Formula; Functional; Remark; Work of separation [J/m^2]
bilayer ThP4I; ML-r²SCAN+rVV10; this method failed a lab check; 0.301
bilayer CdC2Se6; ML-r²SCAN+rVV10; this method failed a lab check; 0.277
bilayer TaPSe4; ML-r²SCAN+rVV10; this method failed a lab check; 0.294
bilayer YGaTe; ML-r²SCAN+rVV10; this method failed a lab check; 0.319
bilayer MnSe2; ML-r²SCAN+rVV10; this method failed a lab check; 0.316
bilayer LaNiSe4; ML-r²SCAN+rVV10; this method failed a lab check; 0.405
bilayer GaGeS; ML-r²SCAN+rVV10; this method failed a lab check; 0.253
bilayer Y2S2O9; ML-r²SCAN+rVV10; this method failed a lab check; 0.328
bilayer Na2Hf(OH)6; ML-r²SCAN+rVV10; this method failed a lab check; 0.456
bilayer B2S2O9; ML-r²SCAN+rVV10; this method failed a lab check; 0.239
bilayer PdAsSe; ML-r²SCAN+rVV10; this method failed a lab check; 0.461
bilayer V2SeO6; ML-r²SCAN+rVV10; this method failed a lab check; 0.499
bilayer ZnSbSi3; ML-r²SCAN+rVV10; this method failed a lab check; 0.341
bilayer Mn3S4; ML-r²SCAN+rVV10; this method failed a lab check; 0.434
bilayer NbIrTe4; ML-r²SCAN+rVV10; this method failed a lab check; 0.364
bilayer Ta2Pd3Te5; ML-r²SCAN+rVV10; this method failed a lab check; 0.355
bilayer CdSO3(H2O); ML-r²SCAN+rVV10; this method failed a lab check; 0.349
bilayer SnY2Te4; ML-r²SCAN+rVV10; this method failed a lab check; 0.286
bilayer SrCl2(H2S)2; ML-r²SCAN+rVV10; this method failed a lab check; 0.358
bilayer LuAsSe4; ML-r²SCAN+rVV10; this method failed a lab check; 0.269
HgIn2S4 bilayer (space group No. 186); ML-r²SCAN+rVV10; this method failed a lab check; 0.439
bilayer Nb2Te6I; ML-r²SCAN+rVV10; this method failed a lab check; 0.309
bilayer LaAsS4; ML-r²SCAN+rVV10; this method failed a lab check; 0.264
bilayer CdC4Ge2H4Cl2; ML-r²SCAN+rVV10; this method failed a lab check; 0.306
bilayer Ni2BiTe2; ML-r²SCAN+rVV10; this method failed a lab check; 0.443
bilayer Pb3As2Te6; ML-r²SCAN+rVV10; this method failed a lab check; 0.349
bilayer MgB2Se6; ML-r²SCAN+rVV10; this method failed a lab check; 0.264
bilayer Pd5AlTe2; ML-r²SCAN+rVV10; this method failed a lab check; 0.475
bilayer CaAgP2Se6; ML-r²SCAN+rVV10; this method failed a lab check; 0.255
bilayer TaSe2Cl2; ML-r²SCAN+rVV10; this method failed a lab check; 0.234
bilayer CaPSe3; ML-r²SCAN+rVV10; this method failed a lab check; 0.215
bilayer TaOsSe4; ML-r²SCAN+rVV10; this method failed a lab check; 0.356